Machine-learning estimates, not calculations

* theta-Al2O3, potassium–lanthanum defect pair (K_i–La_Al): estimated HSE06 binding energy (positive if bound) for (La_Al–K_i)⁺¹ formed from La_Al⁰ + K_i⁺¹ 0.23 eV
* 4H-CSi in P63mc, No. 186, fluorine–oxygen defect pair (F_i–O_Si): surrogate HSE06 binding energy (positive if bound) for EF at midgap 2.46 eV
* monoclinic HfO2 in P21/c, No. 14, hydrogen–zirconium defect pair (H_i–Zr_Hf): ML-estimated HSE06 (remark: shallow levels aren't counted) (+1/-1) charge transition level above the VBM 4 eV
* Si-I, lithium–palladium defect pair (Li_i–Pd_Si): ML-HSE06 binding energy (positive if bound) for (Pd_Si–Li_i)⁻¹ formed from Pd_Si⁻¹ + Li_i⁺¹ + e⁻ 0.9 eV